To the reader: each result here is what a machine-learned model estimates the named functional would give, not a calculation or measurement. Some random noise has been added.

Surrogate r2SCAN meta-GGA bulk-to-interface segregation energy for an interface between a-PrYO₃ and Ge(100) containing an interstitial palladium atom (remark: an idealized interface; a learned potential made the glass): -0.7 eV.
Evaluating the interface segregation energy for the CuSe₂ (relaxed from COD 4105298)/Si(100) interface with the Sn_Si substitutional defect (remark: an idealized interface) with surrogate r2SCAN meta-GGA gives -0.7 eV.
The interfacial segregation energy for one gold atom in an interstitial position at the Er₅Si₃ (Mn5Si3 type)/Ge(100) interface (remark: an idealized interface), according to surrogate r2SCAN meta-GGA, is -3.05 eV.
For an interface between a-HfO₂ and Si₃Ge(001) containing interstitial platinum (remark: an idealized interface; a learned potential made the glass), we find the surrogate r2SCAN meta-GGA dopant segregation energy (best interface site relative to the semiconductor interior, negative if the interface is preferred) to be about -0.6 eV.
With the surrogate r2SCAN meta-GGA functional, the best-site segregation energy (interface minus semiconductor interior) for the HfN/SiGe(110) interface with a single arsenic atom replacing Si (remark: an idealized interface) works out to about -1.5 eV.
Note that the surrogate r2SCAN meta-GGA interfacial dopant segregation energy for an interface between Ag and Ge(110) containing one vanadium atom in an interstitial position (remark: an idealized interface) is -1.4 eV.
